Surrogate-model predictions

Formula; Symmetry; System; Method; Remark; Result
wurtzite BeO; -; C–Cl defect pair (C_Be–Cl_i); ML-predicted HSE; -; binding energy of the complex (Fermi energy at mid-gap, energy released on pairing) 3.04 eV
zircon (ZrSiO4); -; C–Hf defect pair (C_O–Hf_Si); ML-predicted HSE; shallow levels aren't counted; (0/1-) charge transition level above the VBM 3.59 eV
HfO2; Pca21; Ru migration by the interstitial mechanism, polar orthorhombic, charge +4; estimated r²SCAN; -; migration barrier 3.09 eV
alpha-Al2O3; R-3c; F on O's site next to interstitial Be; ML-predicted HSE; shallow levels aren't counted; (1+/1-) charge transition level above the VBM 7.11 eV
2H-MoS2; P6_3/mmc; Nb–Na defect pair (Nb_Mo–Na_i); ML-estimated HSE; -; binding energy of the complex (Nb_Mo[1-] + Na_i[1+] → (Nb_Mo–Na_i)[0], energy released on pairing) 0.38 eV
SiC; P63mc; Sr migration by the vacancy mechanism, 4H, on Si's site, paired with a vacancy of Si, charge +2; estimated r²SCAN; -; migration barrier 5.03 eV
zincblende InP; -; As–Y defect pair (As_P–Y_In); estimated HSE; -; binding energy of the complex (As_P[0] + Y_In[0] → (As_P–Y_In)[0], energy released on pairing) -0.02 eV
cubic C; Fd-3m; diffusion of interstitial Zn, diamond-cubic, +2 charge state; ML-estimated HSE; -; migration barrier 1.21 eV
c-Si; -; Co–Si defect pair (Co_i–Si_i); ML-predicted HSE; -; binding energy of the complex (neutral pair from neutral constituents, energy released on pairing) 1.56 eV
wurtzite GaN; -; Mn–Re defect pair (Mn_Ga–Re_Ga); ML-predicted HSE; -; binding energy of the complex (Mn_Ga[1-] + Re_Ga[1+] → (Mn_Ga–Re_Ga)[0], energy released on pairing) 0.94 eV
alpha-quartz SiO2; P3221; Ge on Si's site next to P on Si's site; ML-HSE; shallow levels aren't counted; (1+/1-) charge transition level above the VBM 5.52 eV
zincblende Si0.5Ge0.5; F-43m; Fe–Fe defect pair (Fe_i–Fe_i), ordered alloy; ML-predicted HSE; -; binding energy of the complex (neutral pair from neutral constituents, energy released on pairing) 0.31 eV
β-Si3N4; P6_3/m; O–Zr defect pair (O_N–Zr_Si); estimated HSE; -; binding energy of the complex (O_N[1-] + Zr_Si[0] → (O_N–Zr_Si)[1-], energy released on pairing) 1.16 eV
2H-WSe2; -; Cl–Ga defect pair (Cl_Se–Ga_W); ML-estimated HSE; shallow levels aren't counted; (1-/2-) charge transition level above the VBM 0.7 eV
zincblende ZnTe; -; N–Ta defect pair (N_Te–Ta_Zn); ML-estimated HSE; -; binding energy of the complex (Fermi energy at mid-gap, energy released on pairing) 0.8 eV
monoclinic ZrO2; P2_1/c; K–Y defect pair (K_Zr–Y_Zr); estimated HSE; shallow levels aren't counted; (2-/4-) charge transition level below the CBM 3.13 eV
hexagonal La2O3; -; Al–Si defect pair (Al_La–Si_La); ML-predicted HSE; -; binding energy of the complex (neutral pair from neutral constituents, energy released on pairing) 0.21 eV
wurtzite AlN; P63mc; Ta on Al's site next to W on Al's site; ML-HSE; -; binding energy of the complex (Ta_Al[1+] + W_Al[0] → (Ta_Al–W_Al)[1+], energy released on pairing) 0.97 eV
cubic GaAs; -; Te–Ti defect pair (Te_As–Ti_Ga); ML-estimated HSE; -; binding energy of the complex (Te_As[1+] + Ti_Ga[0] → (Te_As–Ti_Ga)[1+], energy released on pairing) 0.15 eV
alpha-CaF2; -; Ga–Sc defect pair (Ga_F–Sc_Ca); ML-predicted HSE; -; binding energy of the complex (Ga_F[1-] + Sc_Ca[1+] → (Ga_F–Sc_Ca)[0], energy released on pairing) 1.66 eV
Ge; Fd-3m; Ta migration by the vacancy mechanism, diamond-cubic, on Ge's site, paired with a vacancy of Ge, charge -1; ML-estimated HSE; -; migration barrier 1.75 eV
monoclinic ordered Hf0.5Zr0.5O2; Pc; K–Na defect pair (K_Hf–Na_Zr), ordered alloy; ML-predicted HSE; shallow levels aren't counted; (4-/6-) charge transition level above the VBM 2.47 eV
cubic yttrium aluminum oxide Y3Al5O12; Ia-3d; diffusion of interstitial Zr, garnet, +2 charge state; ML-r²SCAN; -; migration barrier 1.34 eV
cubic scandium oxide Sc2O3; Ia-3; vacancy-assisted diffusion of substitutional W on Sc sites, bixbyite, -2 charge state; ML-r²SCAN; -; migration barrier 3.31 eV
cubic yttrium oxide Y2O3; Ia-3; vacancy-assisted diffusion of substitutional S on O sites, bixbyite, +2 charge state; estimated HSE; -; migration barrier 1.84 eV
sinoite (Si2N2O); -; Li–Li defect pair (Li_i–Li_i); ML-estimated HSE; shallow levels aren't counted; (0/2-) charge transition level above the VBM 6.3 eV
rutile SnO2; P4_2/mnm; F–Fe defect pair (F_i–Fe_i); ML-predicted HSE; -; binding energy of the complex (F_i[1-] + Fe_i[1+] → (F_i–Fe_i)[0], energy released on pairing) 0.81 eV
HfSiO4; I41/amd; B on Si's site next to Be on Hf's site; ML-HSE; -; binding energy of the complex (Fermi energy at mid-gap, energy released on pairing) -0.7 eV
cubic BAs; F-43m; diffusion of interstitial O, zinc-blende, -2 charge state; surrogate r²SCAN; -; migration barrier 1.82 eV
hexagonal BN; -; complex formed by Zn replacing B and Al replacing B; surrogate HSE; -; binding energy of the complex (Al_B[0] + Zn_B[0] → (Al_B–Zn_B)[0], energy released on pairing) 0.33 eV
cubic zinc sulfide ZnS; F-43m; diffusion of interstitial Ge, zinc-blende, neutral; estimated HSE; -; migration barrier 0.74 eV
zincblende AlAs; -; Cl–vacancy defect pair (Cl_As–Va_As); ML-estimated HSE; -; binding energy of the complex (neutral pair from neutral constituents, energy released on pairing) 1.31 eV